Machine-learning estimates, not calculations

Q: What does ML-r2SCAN+rVV10 give for orthorhombic P(010) on top of tetragonal HgCdTe$_{2}$(001) [zincblende (100)]?
A: The work of separation is 0.28 J m⁻².